These calculated values have been blurred a little, so none is exact

2H-WSe2, vacancy of Se next to a vacancy of Se by approximate HSE06 (remark: at or just beyond a band edge in HSE06) → ε(-1/-2) referenced to the valence band edge 1.47 eV
hafnon, HfSiO4, P_Si-V_Si complex by approximate HSE06 (remark: P_Si–v_Si(-3) may not be converged; P_Si–v_Si(-5) has rearranged away from the named sites; P_Si–v_Si(-5) may not be converged; P_Si–v_Si can rearrange into a lower defect) → transition level above valence band (-3/-5) 5.94 eV
SiO2 in P3221, Br on interstitial sites carrying total charge -1, α-quartz by approximate r2SCAN (remark: The lowest form's or the saddle's largest moves, in the smaller cell and then in HSE06, add up to over 0.8 Å, so HSE06's value is less sure) → rate-limiting migration barrier (along [0 0 1]) 0.23 eV
4H-SiC, complex of scandium substituting for silicon and a carbon atom at an interstitial site by approximate HSE06 → transition level for -1/-2 relative to the VBM 2.17 eV
La2O3 in P-3m1, W_int [+2], hexagonal by approximate r2SCAN → kinetic barrier to long-range diffusion (within the (0 0 1) plane) 2.15 eV
cubic diamond (C), Mg_C substitutional defect and H at an interstitial site on neighbouring sites by approximate HSE06 (remark: at or just beyond a band edge in HSE06) → (+2/+1) level measured from the valence band maximum -0.39 eV
monoclinic ZrO2, Sc_Zr-F_i complex by approximate HSE06 (remark: Sc_Zr–F_i(0) can rearrange into a lower defect; the host may rearrange around Sc_Zr–F_i(0); Sc_Zr–F_i can rearrange into a lower defect; the host may rearrange around F_i(0); F_i can rearrange into a lower defect) → energy released by the reaction Sc_Zr(0) + F_i(0) → Sc_Zr–F_i(0) 1.02 eV
α-Al2O3 in R-3c, C on O's site next to interstitial Cu by approximate HSE06 (remark: C_O–Cu_i(+8) may not be converged; C_O(+6) may not be converged; a level of C_O–Cu_i may be missing) → fixed-charge binding energy for C_O(+6) + Cu_i(+2) → C_O–Cu_i(+8) -2.84 eV
BeO in P63mc, interstitial indium diffusion, wurtzite, charge +3 by approximate r2SCAN (remark: In r2SCAN a form with the displaced host atom further from the guest, or the host further rearranged, lies up to 0.2 eV below the lowest compact form) → migration enthalpy (within the (0 0 1) plane) 2.45 eV
zircon, ZrSiO4, N on O's site next to Y on Zr's site by approximate HSE06 → binding energy of the pair in charge state -1 -0.1 eV
wurtzite AlN, Be occupying one Al site immediately neighbouring the Ti-on-Al substitution by approximate HSE06 → binding energy of the complex formed via Be_Al(-1) + Ti_Al(0) → Be_Al–Ti_Al(-1) 0.23 eV
baddeleyite-type HfO2, silicon replacing a hafnium atom paired with titanium in place of one hafnium atom by approximate HSE06 → -1/-2 ionization level above the VBM 4.98 eV
diamond cubic Si, B on Si's site next to interstitial Cr by approximate HSE06 → binding energy associated with B_Si(-1) + Cr_i(+1) → B_Si–Cr_i(0) 0.59 eV
Cu2O in Pn-3m, +2 state of Sn on interstitial sites, cuprite by approximate HSE06 → activation energy for migration (in all three dimensions) 0.32 eV
GaP, +1 state of Au_int, zinc-blende by approximate HSE06 → migration barrier (in all three dimensions) 0.2 eV
zinc-blende GaAs, one S atom in place of a host As atom directly beside Se substituting for As by approximate HSE06 (remark: the host may rearrange around S_As–Se_As(0)) → neutral binding energy -0.08 eV
wurtzite GaN in P63mc, Li replacing a Ga atom next to Si in place of one Ga atom by approximate HSE06 → ε(0/-1) measured down from the conduction band edge 2.04 eV
CoSi2 in Fm-3m, interstitial He atoms, fluorite-type by approximate r2SCAN → migration enthalpy (in all three dimensions) 3.34 eV
zinc-blende InP, Si on the In sublattice and the In vacancy on neighbouring sites by approximate HSE06 (remark: Si_In–v_In(+1) can rearrange into a lower defect; the host may rearrange around Si_In–v_In(+1); Si_In–v_In can rearrange into a lower defect) → ε(+1/0) referenced to the valence band edge 0.19 eV
bixbyite In2O3, single Zn atom replacing In next to substitutional N on the O site by approximate HSE06 → +3/+2 transition level relative to the CBM (downward) 1.15 eV
crystalline InGaZnO4, with Ga and Zn ordered in rows, In vacancy beside Hf at an In site by approximate HSE06 (remark: Hf_In–v_In can rearrange into a lower defect; the host may rearrange around v_In(0)) → binding energy for all-neutral constituents 2.11 eV
rock-salt MgO, nearest-neighbour pair of substitutional Al on the Mg site and the Mg vacancy by approximate HSE06 → transition level above valence band (+2/+1) 0.33 eV
rutile SnO2, Nb_Sn-V_Sn pair by approximate HSE06 (remark: Nb_Sn–v_Sn(+1) can rearrange into a lower defect; the host may rearrange around Nb_Sn–v_Sn(+1); the host may rearrange around Nb_Sn–v_Sn(0); Nb_Sn–v_Sn can rearrange into a lower defect) → (+1/0) level measured from the valence band maximum 1.08 eV
h-BN in P63/mmc, N on B's site next to O on N's site by approximate HSE06 → energy gain upon N_B(0) + O_N(+1) → N_B–O_N(+1) 0.84 eV
C-type Y2O3, Al_Y-Hf_Y pair by approximate HSE06 → binding energy (positive if they attract) (Fermi level at mid-gap) 0.28 eV
bixbyite Sc2O3, first-neighbour pair formed by N at a site normally held by O and a single Si atom replacing Sc by approximate HSE06 → binding energy for N_O(+1) + Si_Sc(+1) → N_O–Si_Sc(+2) 0.73 eV
diamond-cubic Ge, Al_Ge-Ga_Ge complex by approximate HSE06 (remark: Al_Ge–Ga_Ge(0) may not be converged) → binding energy (positive if they attract) (Al_Ge(-1) + Ga_Ge(-1) + 2 h⁺ → Al_Ge–Ga_Ge(0)) -0.28 eV
Nb, Nb-site Mg with an adjacent Nb vacancy, bcc by approximate r2SCAN → migration enthalpy (in all three dimensions) 0.08 eV
Hf0.5Zr0.5O2 in hafnia's polar orthorhombic form, with Hf and Zr in alternate (001) planes, +1 state of Na interstitial by approximate HSE06 → rate-limiting migration barrier (along [1 0 0]) 2.53 eV
bulk 2H-MoS2, N on S's site next to Se on S's site by approximate HSE06 → binding energy (positive if they attract) (N_S(0) + Se_S(0) → N_S–Se_S(0)) 0 eV
CdTe in F-43m, Au_i(+1), zinc-blende by approximate r2SCAN → migration enthalpy (in all three dimensions) 0.62 eV
zinc-blende SiGe in F-43m, vacancy on the Ge site beside a B_Ge substitution, an ordered alloy by approximate HSE06 (remark: B_Ge–v_Ge(-2) can rearrange into a lower defect; B_Ge–v_Ge(-3) can rearrange into a lower defect; at or just beyond a band edge in HSE06) → transition level above valence band (-2/-3) 0.96 eV